Machine-learning estimates for materials that may not exist (not simulated directly)

[ML-r2SCAN] Y6As3PS2 in C2/m, neutral S vacancy, S-rich: defect formation enthalpy ΔHf = 5.06 eV
[ML-r2SCAN+rVV10] Al14GeTe7As2C7 in #26: conduction-band effective mass = 0.38 m_0
[ML-r2SCAN] K2PbTe2 in #14, (10-2)-oriented surface: E_surf = 0.16 J/m^2
[ML-HSE06] TaO(AsO4) in C2, (010) surface, from the bulk band edges: ionization potential (IP) = 9.99 eV
[ML-HSE06] BaTb2NiO5 in #71: high-frequency dielectric constant = 4.13
[ML-r2SCAN with HSE06 band edges] CuBeAlS3 in Cm, interstitial Co, in the growth that favours it most (remark: further charges may be stable): formation energy with the Fermi level at midgap = 2.59 eV
[ML-r2SCAN] TaCrSi in #189, (30-31)-oriented surface: E_surf = 2.64 J/m^2
[ML-r2SCAN+rVV10 with HSE06 band edges] tin monoxide monolayer supported on indium (001) (remark: this method failed a lab check): Schottky barrier height for electrons = 1.67 eV
[ML-r2SCAN+rVV10] Si0.59Ca0.41Ox glass (remark: a learned potential made the glass): ΔEf = -3.17 eV/atom
[ML-r2SCAN] Zn4Ni3Ir4Ru4Rh in #123: bulk modulus B0 = 250 GPa
[ML-r2SCAN+rVV10] NaLiHgSiTe4 in #63, (100)-oriented surface: E_surf = 0.27 J/m^2
[ML-r2SCAN] Zr2GePt4O14 in P21: estimated band gap Eg = 1.31 eV